Within ML-r2SCAN+rVV10, C2H8Cl2CuRu4(11-1) (C2/c, #15) is found to have an estimated surface band gap of 0.57 eV.

Within ML-r2SCAN, NdGaO3(110) (C2/c, #15) (remark: 4f levels left out) is found to have an estimated surface band gap of 3.66 eV.

Within ML-r2SCAN, SnO2(100) (P21/c, #14) is found to have an estimated surface band gap of 1.54 eV.

Ag2NiCr2S6(11-1) (C2/m, #12) was studied in ML-r2SCAN, where its estimated surface band gap equals 0.46 eV.

Na3Ti4TlBr12(010) (C2/m, #12) was studied in ML-r2SCAN+U+rVV10, where its estimated surface band gap equals 1.44 eV.

NaS2(110) (I-42d, #122) was studied in ML-r2SCAN, where its estimated surface band gap equals 1.93 eV.

orthorhombic CsReO4(010) was studied in ML-r2SCAN, where its estimated surface band gap equals 4.84 eV.

Y3Sb3Te9P4S10(001) (P-42c, #112) was studied in ML-r2SCAN+rVV10, where its estimated surface band gap equals 0.91 eV.

Within ML-r2SCAN+rVV10, the (100) surface of CrS3 (P21/c) is found to have an estimated surface band gap of 0.84 eV.

GaF3(01-12) (R-3, #148) was studied in ML-r2SCAN+U, where its estimated surface band gap equals 4.68 eV.

Within ML-r2SCAN, the (111) surface of Y2GaSbO6 (Fm-3m) is found to have an estimated surface band gap of 1.96 eV.

Within ML-r2SCAN, SrSiO3(010) (C2/c, #15) is found to have an estimated surface band gap of 4.28 eV.

SrYAgO3(-121) (P-1, #2) was studied in ML-r2SCAN, where its estimated surface band gap equals 2.33 eV.

Within ML-r2SCAN, Sn(CO3)2(111) (Cmmm, #65) is found to have an estimated surface band gap of 2.53 eV.

Within ML-r2SCAN, Sn2OF5(001) (C2/m, #12) is found to have an estimated surface band gap of 2.54 eV.

Within ML-r2SCAN+rVV10, Te2O3F2(001) (P-1, #2) is found to have an estimated surface band gap of 3.84 eV.